{"formula": "rhombohedral CeYN₂", "sg": "R3̄m", "xc": "ML-r²SCAN", "average volume per atom [Å^3/atom]": 15.6}
{"formula": "orthorhombic Rb₂Ta₂ZnAg₄Sn₃", "sg": "Amm2", "xc": "ML-r²SCAN", "average volume per atom [Å^3/atom]": 27.7}
{"formula": "W3Ge", "sg": "Pm-3n", "xc": "ML-r²SCAN", "average volume per atom [Å^3/atom]": 15.3}
{"formula": "tetragonal YSi₃Ni₁₅Sn", "sg": "P4/mmm", "xc": "ML-r²SCAN", "average volume per atom [Å^3/atom]": 11.5}
{"formula": "triclinic Sc₂NdB₃N₆", "sg": "P1̄", "xc": "ML-r2SCAN+rVV10", "average volume per atom [Å^3/atom]": 11.1}
{"formula": "trigonal ZrAu₂Al₂", "sg": "P3̄m1", "xc": "ML-r²SCAN", "average volume per atom [Å^3/atom]": 18.3}
{"formula": "orthorhombic Zn₂ZrRh₂Si₃", "sg": "Cmcm", "xc": "ML-r²SCAN", "average volume per atom [Å^3/atom]": 15.1}
{"formula": "monoclinic Cs₃NiTaO₅", "sg": "C2/m", "xc": "ML-r2SCAN+U", "average volume per atom [Å^3/atom]": 21.7}
{"formula": "orthorhombic Sr₃Mn₂P₇", "sg": "Cmmm", "xc": "ML-r²SCAN", "average volume per atom [Å^3/atom]": 20.3}
{"formula": "monoclinic Li₃DySc₂O₆", "sg": "C2/m", "xc": "ML-HSE06", "average volume per atom [Å^3/atom]": 10.6}
{"formula": "monoclinic Au₄MgIn", "sg": "C2/m", "xc": "ML-r²SCAN", "average volume per atom [Å^3/atom]": 18.3}
{"formula": "rhombohedral AgGaTi₂Bi₄", "sg": "R3m", "xc": "ML-r2SCAN+rVV10", "average volume per atom [Å^3/atom]": 25.4}
{"formula": "hexagonal Hf₆MnSb₂", "sg": "P6̄2m", "xc": "ML-r²SCAN", "average volume per atom [Å^3/atom]": 20.8}
{"formula": "K2Ag2SiS4", "sg": "Fddd", "xc": "ML-r²SCAN", "average volume per atom [Å^3/atom]": 24.7}
{"formula": "Fe2CuNiO6", "sg": "Cc", "xc": "ML-r2SCAN+U", "average volume per atom [Å^3/atom]": 9.71}
{"formula": "monoclinic TlLaCr₂O₈", "sg": "C2/m", "xc": "ML-r2SCAN+U", "average volume per atom [Å^3/atom]": 18.0}
{"formula": "tetragonal Y₇CuPd₄₀Sn₈", "sg": "I4/mmm", "xc": "ML-r²SCAN", "average volume per atom [Å^3/atom]": 17.0}
{"formula": "Hg8Mg", "sg": "Fmmm", "xc": "ML-r²SCAN", "average volume per atom [Å^3/atom]": 25.2}
{"formula": "orthorhombic Gd₂WO₆", "sg": "P2₁2₁2₁", "xc": "ML-r²SCAN", "average volume per atom [Å^3/atom]": 13.4}
{"formula": "tetragonal Pd₂RuRhSi₂", "sg": "P4̄m2", "xc": "ML-PBEsol", "average volume per atom [Å^3/atom]": 13.9}
{"formula": "cubic PdBiS", "sg": "P2₁3", "xc": "ML-PBEsol", "average volume per atom [Å^3/atom]": 20.6}
{"formula": "Sr2FeSi", "sg": "Fm-3m", "xc": "ML-r²SCAN", "average volume per atom [Å^3/atom]": 30.0}
{"formula": "trigonal FeNbO₂F₄", "sg": "P3̄", "xc": "ML-r2SCAN+U", "average volume per atom [Å^3/atom]": 13.7}
{"formula": "orthorhombic CuMg₂NiO₄", "sg": "Imma", "xc": "ML-r2SCAN+U", "average volume per atom [Å^3/atom]": 9.42}
{"formula": "tetragonal MgGeN₂", "sg": "P4̄m2", "xc": "ML-HSE06", "average volume per atom [Å^3/atom]": 11.6}
{"formula": "rhombohedral Hg₂MgTeO₆", "sg": "R3̄", "xc": "ML-r2SCAN+U+rVV10", "average volume per atom [Å^3/atom]": 12.1}
{"formula": "Ti6CdIn3Si4Ag2O16", "sg": "P-1", "xc": "ML-r2SCANh", "average volume per atom [Å^3/atom]": 14.0}
{"formula": "rhombohedral V₁₄Mo₁₄O₇₆Te", "sg": "R3", "xc": "ML-r2SCAN+rVV10", "average volume per atom [Å^3/atom]": 13.8}
{"formula": "CsCrGeSeS3", "sg": "R-3", "xc": "ML-r²SCAN", "average volume per atom [Å^3/atom]": 27.2}
{"formula": "rhombohedral Al₄Sc₆Te₁₅", "sg": "R3", "xc": "ML-r2SCAN0", "average volume per atom [Å^3/atom]": 31.6}
{"formula": "rhombohedral Ag₂BeSnTeO₃", "sg": "R3̄m", "xc": "ML-HSEsol", "average volume per atom [Å^3/atom]": 14.8}
{"formula": "triclinic C₇H₁₄ClN₁₀LaO₆", "sg": "P1̄", "xc": "ML-r2SCAN+rVV10", "average volume per atom [Å^3/atom]": 9.92}